Crystal; Method; Remark; Work of adhesion Wad for rigid separation [J m⁻²]
crystalline Mo₃Ru–Al₂O₃ interface, interfacial oxygen 2 nm⁻²; ML-r2SCAN; a learned potential made the glass; 2.18
crystalline TiN–Al₂O₃ interface, interfacial oxygen 4.5 nm⁻²; ML-r2SCAN; a learned potential made the glass; 4.01